Estimated by a model fitted to DFT

## film of cubic HfRu(110) on hexagonal TaSi₂(0001)
estimated r2SCAN+rVV10 results
W_sep: 4.45 J/m^2

## P63/mcm Zr5Ge3(10-10) on P-6m2 LiPd(10-10)
estimated r2SCAN+rVV10 results
W_sep: 3.49 J/m^2